Estimates for ideal, clean interfaces

| formula | theory | remark | result |
|---|---|---|---|
| cubic scandium monoselenide (100) on a hexagonal molybdenum phosphide (0001) substrate | surrogate r2SCAN+rVV10 | - | work of interfacial separation 2.59 J m⁻² |
| tetragonal Ir3Si(110) on an orthorhombic scandium monogermanide (010) substrate | surrogate r2SCAN+rVV10 | - | work of interfacial separation 4.79 J m⁻² |
| Fm-3m Cu(100) on F-43m YNiBi(100) | surrogate r2SCAN+rVV10 | this method failed a lab check: work of separation | work of interfacial separation 2.2 J m⁻² |
| tetragonal Nb5Se4(100) on a trigonal zirconium ditelluride (0001) substrate | surrogate r2SCAN+rVV10 | - | work of interfacial separation 0.22 J m⁻² |
| vanadium(110) bonded to lithium aluminate (100) (γ-LiAlO2 type) | surrogate r2SCAN+rVV10 | this method failed a lab check: a work of adhesion's change between two substrates | work of separation (WoS) 0.87 J m⁻² |
| cubic terbium monotelluride (100) on a tetragonal CoGa3(001) substrate | surrogate r2SCAN+rVV10 | - | work of interfacial separation 1.62 J m⁻² |
| I41/amd HfSiO4(110) on P63/mmc MoTe2(0001) | surrogate r2SCAN+rVV10 | - | work of interfacial separation 0.32 J m⁻² |
| cubic terbium arsenide (100) on a hexagonal trititanium aluminide (0001) substrate | surrogate r2SCAN+rVV10 | - | work of interfacial separation 2.36 J m⁻² |
| I-42d ZnGeAs2(101) on F-43m AlAs(110) | surrogate r2SCAN+rVV10 | - | work of interfacial separation 0.91 J m⁻² |
| hexagonal tantalum diboride (10-11) on a monoclinic arsenic triselenide (010) substrate | surrogate r2SCAN+rVV10 | this method failed a lab check: work of separation | work of interfacial separation 0.5 J m⁻² |
| cubic lead selenide (100) on a trigonal calcium magnesium nitride (0001) substrate | surrogate r2SCAN+rVV10 | - | work of interfacial separation 0.7 J m⁻² |
| orthorhombic TaNi3(001) on an orthorhombic SrN6(113) substrate | surrogate r2SCAN+rVV10 | this method failed a lab check: work of separation | work of interfacial separation 0.92 J m⁻² |
| hexagonal tantalum disilicide (0001) on a hexagonal strontium(0001) substrate | surrogate r2SCAN+rVV10 | - | work of interfacial separation 1.97 J m⁻² |
| tetragonal indium(101) on an orthorhombic silicon disulfide (100) substrate | surrogate r2SCAN+rVV10 | this method failed a lab check: work of separation | work of interfacial separation 0.19 J m⁻² |
| rhombohedral B13C2(01-12) on a trigonal Sb2Te(0001) substrate | surrogate r2SCAN+rVV10 | - | work of interfacial separation 1.64 J m⁻² |
| hexagonal magnesium(10-11) on a cubic NdPt2(100) substrate | surrogate r2SCAN+rVV10 | - | work of interfacial separation 2.53 J m⁻² |
| Ag(111) on BaF2(111) (fluorite structure) | surrogate r2SCAN+rVV10 | this method failed a lab check: a work of adhesion's change between two substrates | work of separation (WoS) 0.44 J m⁻² |
| vanadium(110) bonded to zinc oxide (10−10) (wurtzite type) | surrogate r2SCAN+rVV10 | this method failed a lab check: a work of adhesion's change between two substrates | work of separation (WoS) 2.7 J m⁻² |
| Cmc21 BaZnF4(010) on F-43m BAs(110) | surrogate r2SCAN+rVV10 | - | work of interfacial separation 0.35 J m⁻² |
| hexagonal erbium(0001) on a tetragonal molybdenum disilicide (001) substrate | surrogate r2SCAN+rVV10 | - | work of interfacial separation 3.82 J m⁻² |
| tetragonal pentamolybdenum trisilicide (110) on a rhombohedral trinickel diselenide (01-12) substrate | surrogate r2SCAN+rVV10 | - | work of interfacial separation 2.94 J m⁻² |
| rhodium(111) bonded to yttrium tantalate (−111) (M′-fergusonite type) | surrogate r2SCAN+rVV10 | this method failed a lab check: a work of adhesion's change between two substrates | work of separation (WoS) 1.17 J m⁻² |
| tetragonal niobium phosphide (001) on a rhombohedral KNdTe2(10-14) substrate | surrogate r2SCAN+rVV10 | this method failed a lab check: work of separation | work of interfacial separation 1.51 J m⁻² |
| Pnnm CrB4(101) on Fm-3m CoSi2(110) | surrogate r2SCAN+rVV10 | - | work of interfacial separation 3.37 J m⁻² |